Compound  Theory  Interfacial energy γ [J/m²]
VNi$_{2}$/boron arsenide (110) Schottky contact  ML-r²SCAN  1.3
Mg$_{2}$Cu/InGaP$_{2}$(001) Schottky contact  ML-r²SCAN  0.0
vanadium diboride/cadmium selenide (000$\bar{1}$) Schottky contact  ML-r²SCAN  1.4
Cr on ZnSe(001)  ML-r²SCAN  1.9
PdCu/InGaP$_{2}$(001) Schottky contact  ML-r²SCAN  -0.1
Y$_{5}$Si$_{3}$/Ga$_{2}$AsP(001) Schottky contact  ML-r²SCAN  -1.1
TaV$_{2}$/germanium(110) Schottky contact  ML-r²SCAN  0.3
yttrium monosilicide/zinc selenide (110) Schottky contact  ML-r²SCAN  -1.3